These calculated values have been blurred a little, so none is exact

## wurtzite aluminum nitride, Fe_Al defect
approximate HSE06 results
acceptor level (0/-1) above Ev: 3.51 eV

## wurtzite BeO in P63mc, Li on Be's site next to a vacancy of Be
approximate HSE06 results
remark: Li_Be–v_Be can rearrange into a lower defect
binding energy of the complex for neutral defects (positive = bound): 1.18 eV

## ordered Hf0.5Zr0.5O2 in Pc, No. 7, La_Zr–W_Hf, long-range-ordered alloy
approximate HSE06 results
remark: some electrons of La_Zr–W_Hf(-5) may be the host's own; La_Zr–W_Hf(-5) may not be converged; some electrons of W_Hf(-4) may be the host's own
binding energy of the complex for La_Zr′ + W_Hf′′′′ ⇌ (La_Zr–W_Hf)′′′′′ (positive = bound): -0.24 eV

## zincblende aluminum arsenide in F-43m, No. 216, C_As–V_Al
approximate HSE06 results
remark: C_As–v_Al can rearrange into a lower defect
double acceptor level (-1/-2) below Ec: 1.08 eV

## tungsten disulfide in P63/mmc, No. 194, diffusion of interstitial Mo, bulk 2H, q = 0
approximate HSE06 results
remark: r2SCAN's barrier changed by -0.24 eV from the smaller supercell to the larger, so it may not be converged in the cell's size; In r2SCAN, at the lowest form or the saddle, the supercell's whole layers have slid past each other by 0.3 Å, which one atom in a real crystal can't cause, so the real barrier may differ
2D migration barrier in the (0 0 1) plane: 0.6 eV

## silicon in Fd-3m, No. 227, diffusion of interstitial Au, diamond-cubic, q = +1
approximate r²SCAN results
migration energy (Em) for three-dimensional transport: 0.36 eV

## ZB gallium arsenide, Cu_Ga–Se_As
approximate HSE06 results
binding energy of the complex for neutral defects (positive = bound): 1.49 eV

## wurtzite gallium nitride in P63mc, No. 186, F_N–Li_Ga
approximate HSE06 results
binding energy of the complex for F_N^{••} + Li_Ga′ ⇌ (F_N–Li_Ga)^{•} (positive = bound): 1.94 eV

## diamond (carbon), O_C–Sn_C
approximate HSE06 results
acceptor level (0/-1) above Ev: 3.71 eV

## m-hafnia, Al_Hf–Sr_Hf
approximate HSE06 results
binding energy of the complex for Al_Hf′ + Sr_Hf′′ ⇌ (Al_Hf–Sr_Hf)′′′ (positive = bound): -0.02 eV

## GaP in F-43m, C migration by the interstitial mechanism, zinc-blende, charge 0
approximate HSE06 results
migration energy (Em) for three-dimensional transport: 0.46 eV

## silicon carbide in P63mc, No. 186, diffusion of interstitial Ru, 4H, q = +2
approximate r²SCAN results
2D migration barrier in the (0 0 1) plane: 3.12 eV

## cubic scandia in Ia-3, No. 206, F_O–V_O
approximate HSE06 results
binding energy of the complex for F_O^{×} + V_O^{×} ⇌ (F_O–V_O)^{×} (positive = bound): 0.18 eV

## InGaAs2 in P-4m2, Pd migration by the interstitial mechanism, ordered zinc-blende, charge 0
approximate HSE06 results
2D migration barrier in the (0 0 1) plane: 0.42 eV

## m-zirconium dioxide, C_O–Ga_Zr
approximate HSE06 results
remark: the host may rearrange around C_O–Ga_Zr(+5); C_O–Ga_Zr(+5) may not be converged; C_O(+6) may not be converged
binding energy of the complex for C_O^{••••••} + Ga_Zr′ ⇌ (C_O–Ga_Zr)^{•••••} (positive = bound): 2.04 eV

## magnesium oxide in Fm-3m, No. 225, Ga_Mg–Na_Mg
approximate HSE06 results
binding energy of the complex for Ga_Mg′ + Na_Mg′ ⇌ (Ga_Mg–Na_Mg)′′ (positive = bound): -0.63 eV

## boron arsenide in F-43m, No. 216, V_B-mediated Sn_B diffusion, zinc-blende, q = -2
approximate r²SCAN results
remark: The r2SCAN search in 216 sites also met a path whose top is at only about 3.6 eV
migration energy (Em) for three-dimensional transport: 4.44 eV

## hexagonal lanthana in P-3m1, No. 164, Y_La–V_La
approximate HSE06 results
remark: the host may rearrange around Y_La–v_La(0); the host may rearrange around v_La(0)
binding energy of the complex for Y_La^{×} + V_La^{×} ⇌ (Y_La–V_La)^{×} (positive = bound): 0.22 eV

## wurtzite ZnO in P63mc, Na on Zn's site next to S on O's site
approximate HSE06 results
remark: a level of Na_Zn may be missing
binding energy of the complex for neutral defects (positive = bound): 0.72 eV

## zirconium silicate in I41/amd, No. 141, La_Zr–N_O
approximate HSE06 results
remark: La_Zr–N_O(+4) may not be converged; the host may rearrange around La_Zr–N_O(+4); N_O(+5) can rearrange into a lower defect; N_O(+5) may not be converged; the host may rearrange around N_O(+5)
binding energy of the complex for La_Zr′ + N_O^{•••••} ⇌ (La_Zr–N_O)^{••••} (positive = bound): 0.73 eV

## rutile tin dioxide in P42/mnm, No. 136, V_O–V_Sn
approximate HSE06 results
remark: v_O–v_Sn can rearrange into a lower defect
double acceptor level (-1/-2) above Ev: 2.03 eV

## alpha-quartz SiO2 in P3221, C on Si's site next to Zr on Si's site
approximate HSE06 results
remark: C_Si–Zr_Si(-2) has rearranged away from the named sites; the host may rearrange around C_Si–Zr_Si(-2); some electrons of C_Si(-2) may be the host's own; the host may rearrange around C_Si(-2)
binding energy of the complex for C_Si′′ + Zr_Si^{×} ⇌ (C_Si–Zr_Si)′′ (positive = bound): 3.12 eV

## β-silicon nitride in P63/m, No. 176, C_N–C_Si
approximate HSE06 results
donor level (+1/0) above Ev: 1.16 eV

## zinc selenide in F-43m, No. 216, V_Zn-mediated Ti_Zn diffusion, zinc-blende, q = 0
approximate HSE06 results
migration energy (Em) for three-dimensional transport: 0.73 eV

## GaSb in F-43m, Sn migration by the vacancy mechanism, zinc-blende, on Ga's site, paired with a vacancy of Ga, charge -2
approximate r²SCAN results
migration energy (Em) for three-dimensional transport: 1.92 eV

## titanium nitride in Fm-3m, No. 225, V_Ti-mediated Pd_Ti diffusion, rock-salt
approximate r²SCAN results
migration energy (Em) for three-dimensional transport: 2.98 eV

## anatase (titanium dioxide), V_O–V_O
approximate HSE06 results
binding energy of the complex for V_O^{••} + V_O^{••} ⇌ (V_O–V_O)^{••••} (positive = bound): -0.17 eV

## CaF2 in Fm-3m, interstitial F next to interstitial F
approximate HSE06 results
binding energy of the complex for F_i′ + F_i′ ⇌ (F_i–F_i)′′ (positive = bound): -0.19 eV

## boron nitride in F-43m, No. 216, C_B–H_i
approximate HSE06 results
double donor level (+2/+1) above Ev: 1.27 eV

## tetragonal tin monoxide, Ga_Sn–Y_Sn
approximate HSE06 results
binding energy of the complex for Fermi energy at mid-gap (positive = bound): 0.38 eV

## titanium in P63/mmc, No. 194, V_Ti-mediated Re_Ti diffusion, hcp
approximate r²SCAN results
2D migration barrier in the (0 0 1) plane: 0.74 eV

## aluminum oxide in R-3c, No. 167, diffusion of interstitial S, corundum, q = -2
approximate HSE06 results
migration energy (Em) for three-dimensional transport: 2.48 eV